Estimates, from a fitted model

Columns: ML-estimated static dielectric constant; ML-estimated band gap [electron volts]; ML-estimated maximum zone-centre phonon frequency [cm^-1]; ML-estimated Debye temperature [K]; ML-estimated volume per atom [Å³]
H₈PbC₄O₈ 7.5 4.28 3100 279 10.01
LiInMoWO8 (I41/a) 13.4 3.70 940 329 11.82
LuKI₄ 6.8 4.00 160 107 42.4
CoSr₂SeO₆ 13.3 3.03 760 401 12.22
CdScO(BO3) 12.5 4.74 1300 477 11.29
Sr5Ta2.27Nb1.73O15 34.3 4.08 900 407 13.43
MgSiIrO₅ 10.1 1.34 980 483 10.66
NaCd0.6Sn1.4O4 11.3 3.33 670 425 12.38